Machine-learning estimates, not calculations

Q: What does estimated HSE06 give for I on O's site next to Nb on Hf's site in monoclinic HfO2 (remark: shallow levels aren't counted)?
A: The transition level above valence band (+6/+4) is 0.24 eV.

Q: What does ML-HSE06 give for Bi occupying one C site next to one Se atom in place of a host Si atom in 3C-SiC (remark: shallow levels aren't counted)?
A: The ε(+2/+1) referenced to the valence band edge is 1.28 eV.

Q: What does ML-HSE06 give for Be on the Al sublattice in the first coordination shell of a single Fe atom replacing Al in α-Al2O3 (remark: shallow levels aren't counted)?
A: The transition level above valence band (+2/+1) is 0.39 eV.